Surrogate-model predictions

[ML-predicted HSE06] beta-Ga2O3 [C2/m], one Ca atom in place of a host Ga atom next to one B atom in place of a host Ga atom: binding energy (positive if they attract) (Fermi level at mid-gap) = 0.42 eV
[surrogate HSE06] monoclinic HfO2, vacant Hf site beside Fe substituting for Hf: binding energy (positive if they attract) (Fe_Hf(-1) + v_Hf(-1) → Fe_Hf–v_Hf(-2)) = 0.29 eV
[ML-HSE06] In0.5Ga0.5As, with In and Ga in alternate (001) planes (the real alloy is mostly random), F_As-Si_Ga pair: charge-neutral pair binding energy = 0.57 eV
[ML-HSE06] α-SnO [P4/nmm], one La atom in place of a host Sn atom as a nearest neighbour of C at a site normally held by O: binding energy (positive if they attract) (Fermi level at the conduction band's bottom) = 0.2 eV
[surrogate HSE06] cubic Y2O3 [Ia-3], one Si atom in place of a host Y atom next to an interstitial Na atom: pair binding energy at total charge 0 = 0.92 eV
[ML-estimated HSE06] h-BN [P63/mmc], Cu in place of one B atom paired with a V_B vacancy: stabilization energy of the pair in Cu_B(-2) + v_B(-1) → Cu_B–v_B(-3) = 0.01 eV
[ML-predicted HSE06] 4H-SiC, Te at a site normally held by Si with the Si_C substitutional defect as its nearest neighbour: reaction energy gain for Si_C(0) + Te_Si(0) → Si_C–Te_Si(0) = 0.72 eV
[ML-estimated HSE06] Hf0.5Zr0.5O2 in hafnia's polar orthorhombic form, with Hf and Zr in alternate (001) planes, substitutional Na on the Zr sublattice beside Fe at a Hf site: fixed-charge binding energy (q = +2) = 0.4 eV
[estimated HSE06] cassiterite (SnO2), complex of strontium on the tin site and a Fe_i interstitial: pair binding energy at total charge -1 = 1.38 eV
[surrogate HSE06] β-Si3N4, Ge on Si's site next to Li on Si's site: Fermi-level-dependent binding energy at the conduction band's bottom = -2.01 eV
[surrogate HSE06] wurtzite AlN, Ca in place of one Al atom paired with Nb substituting for Al: fixed-charge binding energy for Ca_Al(-1) + Nb_Al(0) → Ca_Al–Nb_Al(-1) = 0.18 eV
[estimated HSE06] zinc-blende GaP, 1NN complex of substitutional Br on the P site with a single Zr atom replacing Ga: fixed-charge binding energy (q = +1) = 0.77 eV